compound; space group; theory; speed of sound (longitudinal) [km/s]
MoIr5; P-62m, no. 189; ML-r2SCAN meta-GGA; 5.57